# A fitted model's guesses for real and hypothetical materials (not simulated directly)

Calculations on an YZn12 contact to BAs(001) with ML-r2SCAN with HSE06 band edges (remark: this method failed a lab check) yield a Schottky barrier to the conduction band of 1.22 eV.
With ML-r2SCAN with HSE06 band edges, we obtain for a ScPt contact to GaN(10-10) (remark: this method failed a lab check) a Schottky barrier to the conduction band of 0.76 eV.
With ML-r2SCAN with HSE06 band edges, we obtain for a RhAs contact to InP(001) (remark: this method failed a lab check) a Schottky barrier to the conduction band of 0.42 eV.
Calculations on a ZrOs2 contact to diamond(001) with ML-r2SCAN with HSE06 band edges (remark: this method failed a lab check) yield a Schottky barrier to the conduction band of 3.89 eV.
Calculations on a LaZn5 contact to 3C-SiC(001) with ML-r2SCAN with HSE06 band edges (remark: this method failed a lab check) yield a Schottky barrier to the conduction band of 0.46 eV.
Calculations on TiNi2Ga on ZnO(0001) with ML-r2SCAN with HSE06 band edges (remark: this method failed a lab check) yield a Schottky barrier to the conduction band of -0.83 eV.
With ML-r2SCAN with HSE06 band edges, we obtain for Zr2Rh on 6H-SiC(0001) (remark: this method failed a lab check) a Schottky barrier to the conduction band of 0.88 eV.
Calculations on Ti5Ge3 on Ga2AsSb(001) with ML-r2SCAN with HSE06 band edges (remark: this method failed a lab check) yield a Schottky barrier to the conduction band of 0.16 eV.
With ML-r2SCAN with HSE06 band edges, we obtain for a Ti4P3 contact to diamond(110) (remark: this method failed a lab check) a Schottky barrier to the conduction band of 4.36 eV.
With ML-r2SCAN with HSE06 band edges, we obtain for a TaB contact to β-Ga2O3(100) (remark: this method failed a lab check) a Schottky barrier to the conduction band of 0.26 eV.
Calculations on an ErPt2 contact to GaP(001) with ML-r2SCAN with HSE06 band edges (remark: this method failed a lab check; 4f levels left out) yield a Schottky barrier to the conduction band of 0.98 eV.
Calculations on a Ta2Ni contact to CdZnTe2(001) with ML-r2SCAN with HSE06 band edges (remark: this method failed a lab check) yield a Schottky barrier to the conduction band of 0.91 eV.
With ML-r2SCAN with HSE06 band edges, we obtain for a Rh2Sn contact to SiGe(001) (remark: this method failed a lab check) a Schottky barrier to the conduction band of 0.78 eV.
Calculations on a Be5Au contact to AlN(10-10) with ML-r2SCAN with HSE06 band edges (remark: this method failed a lab check) yield a Schottky barrier to the conduction band of 2.64 eV.
With ML-r2SCAN with HSE06 band edges, we obtain for an YCu5 contact to GaN(0001) (remark: this method failed a lab check) a Schottky barrier to the conduction band of 1.20 eV.
Calculations on NiAs on AlGaSb2(001) with ML-r2SCAN with HSE06 band edges (remark: this method failed a lab check) yield a Schottky barrier to the conduction band of 0.52 eV.